V(Au)⁰ in LaAu₂ (P6/mmm) (gold-rich environment) was studied in ML-r2SCAN, where its defect formation energy equals 1.31 eV. Within ML-r2SCAN+rVV10, a (0 0 1)-oriented surface of Y₃SbP₂ (Immm) is found to have a work function of 4.03 eV. Within ML-r2SCAN+rVV10 with HSE06 band edges, the trigonal Er₂O₂Se(011̄1)/orthorhombic Sr₃P₄(010) heterointerface (remark: 4f levels left out) is found to have a valence offset (film less substrate) of -1.04 eV. Within ML-r2SCAN+rVV10, ErSi₃O (P3̄m1) (temperature: 300) is found to have a mean lattice thermal conductivity with one isotope of each element at 300 K by the Boltzmann equation in r2SCAN of 18.7 W/(m K). Within ML-r2SCAN+rVV10 with HSE06 band edges, the monoclinic SrGeO₃(101̄)/cubic K₂O(110) heterointerface is found to have a valence offset (film less substrate) of -3.35 eV. Ca₄Ga₃Sn₃Pd₂ (P6₃mc) was studied in ML-r2SCAN, where its shear modulus equals 38.6 GPa. Cd₂Bi₃SbS₈ (R3̄m) was studied in ML-HSE06, where its predicted band gap equals 1.14 eV. Within ML-r2SCAN+rVV10, amorphous Nb37Hf35Ta28 oxide (remark: a learned potential made the glass) is found to have a density of 6.75 g/cm³. 3C-Ag(111) deposited on orthorhombic FeSi₂(110) was studied in ML-r2SCAN+rVV10 with HSE06 band edges (remark: this method failed a lab check), where its electron barrier equals 1.20 eV. amorphous Ti41Cr41La18 oxide was studied in ML-r2SCAN (remark: a learned potential made the glass), where its static dielectric constant equals 20.9. N(O) in Cs₅BiMo₄O₁₆ (C2/c) was studied in ML-HSE06 (remark: further charges may be stable), where its transition level above valence band (0/-1) equals 1.79 eV. Al(Zn) in Zn₂GeSiP₄ (I4̄) (under the most favorable growth conditions for the defect) was studied in ML-r2SCAN with HSE06 band edges (remark: further charges may be stable), where its formation energy with Fermi level in mid gap equals 0.16 eV. Within ML-r2SCAN+rVV10, NiAl(110) deposited on corundum-type Al₂O₃(0001) (remark: this method failed a lab check) is found to have a work of separation of 1.28 J/m². Within ML-r2SCAN+rVV10, C7H8Cl2O2 (P-1) is found to have a shear modulus of 5.7 GPa. Within ML-r2SCAN, Co and Ge on each other's sites in Co6Ga5Ge (Cmmm) (charge: 0) is found to have an energy to exchange two nearby atoms of 0.51 eV. Within ML-r2SCAN+rVV10, the face-centered cubic Pt(111)/cubic Tl₂PtCl₆(111) interface (remark: this method failed a lab check) is found to have a work of separation of 0.80 J/m².